Source of all values: a machine-learned model estimating the named method's output, not calculations or measurements. Some random noise has been added.

For a defect pair of a substitutional Ag impurity and an interstitial Zn atom in diamond-cubic germanium (Fd$\bar{3}$m), the estimated HSE06 complex binding energy (neutral defects, positive = bound) is 1.84 eV.
According to estimated HSE06, the defect-pair binding energy (all species neutral, positive for attraction) for one lithium atom adsorbed on the sheet directly beside nitrogen at a site normally held by S in single-layer WS2 equals about 2.6 eV.
The value we adopt for the estimated HSE06 binding energy of the complex (neutral defects, energy cost of separating the pair) of Sb_{P}-C_{P} in zinc-blende InP (F-43m, cubic) is 0.54 eV.
According to estimated HSE06, the binding energy for neutral defects (positive means attraction) for the Ru-Zn pair (Ruᵢ–Zn_In) in zincblende InP (F-43m, #216) equals 1.8 eV.
The entry for a cluster of one Te and three Se substituted next to a vacancy in diamond-cubic Ge (Fd-3m) records the estimated HSE06 total binding energy (fully separated minus clustered, neutral charge states throughout) as 8.66 eV.
The total neutral-cluster binding energy obtained with estimated HSE06 for the GaIn3V complex in silicon-I is about 6.3 eV.
Within the estimated HSE06 approximation, the Eb (energy cost of separating the pair) for neutral pair from neutral constituents for the vanadium interstitial neighboring the Mo interstitial in zircon-type ZrSiO4 takes the value about 1.4 eV.
In the case of a Ru–Cl defect pair (Ru_Si–Cl_i) in diamond cubic Si (Fd-3m), the binding energy (positive if they attract) (between neutral defects) from estimated HSE06 is about 0.1 eV.
Applied to an As-on-Si substitution complexed with an As-on-Si substitution in zincblende GeSi (an ordered alloy), estimated HSE06 gives the E_b for neutral pair from neutral constituents (isolated defects minus complex) as 0.50 eV.
Estimated r2SCAN+rVV10 puts the impurity-modified work of separation for Al(001) on NaF(110) with oxygen at 0.45 monolayer coverage trapped beneath the film (remark: this method failed a lab check: a work of adhesion's change between two substrates) at 1.00 J/m2.
